# Predictions of a model fitted to DFT (not calculations)

ML-r2SCAN gives Ba3Ag2O5 (space group #61) a r2SCAN high-frequency relative permittivity of 6.51.

ML-r2SCAN predicts that Ni3Mg2P4 (space group #147) has a ρ(300 K) of 39.2 μΩ-cm.

ML-r2SCAN+rVV10 gives Sn4Pb2S9 (space group #19) a low-frequency dielectric constant of 27.7.

ML-r2SCAN+rVV10 predicts that Hg2GeTe4 (space group I-42m) has a ΔEf of -0.11 eV per atom.

ML-HSE06 gives the (01-12) surface plane of strontium titanium trioxide (SrTiO3) (space group #148) (from the bulk band edges) a VBM depth below vacuum of 6.07 eV.

ML-r2SCAN+rVV10 predicts that MnSc2S4 (space group #227) (temperature: 300) has a r2SCAN-BTE orientationally averaged lattice thermal conductivity at 300 K in the isotopically pure limit of 9.6 W m-1 K-1.

ML-r2SCAN+U on a learned potential's paths gives v_O migration in Mn3V(PO4)4 (space group #6) (ion charge: 2, path: the easiest) an Em of 0.98 eV.

an ML model of an optimally tuned hybrid with spin-orbit coupling gives TlIn11Te3S8O3 (space group Cm) an estimated electronic band gap of 1.78 eV.

ML-r2SCAN+rVV10 gives bilayer SnBi2Te4 (remark: this method failed a lab check) a W_sep of 0.310 J/m2.

ML-r2SCAN with hybrid band edges gives a gallium nitride channel with an a-Ca0.8Nb0.2O1.11N0.12 dielectric (remark: a learned potential made the glass; this method failed a lab check) an electron injection barrier of 1.18 eV.

ML-r2SCAN+rVV10 gives Ca(111) on YAlO3(100) (orthorhombic perovskite structure) (remark: this method failed a lab check) an ideal work of separation of 1.33 J/m2.

ML-r2SCAN+rVV10 with HSE06 band edges gives the ML zirconium disulfide/hafnium (0001) interface (remark: this method failed a lab check) a Schottky barrier to the conduction band of 0.61 eV.

ML-r2SCAN gives ordered Mg0.2Cd0.8O (space group #12) a mh of 1.19 m_e.

ML-r2SCAN predicts that Ti3VAl2Se2 (20-21) (space group #156) has a surface formation energy of 1.22 J/m2.

ML-r2SCAN predicts that Si0.91Al0.09O0.98N0.65 glass (remark: a learned potential made the glass) has a static relative permittivity εr of 5.99.

ML-r2SCAN gives LiGaGe (210) (space group #216) a VBM depth below vacuum of 3.77 eV.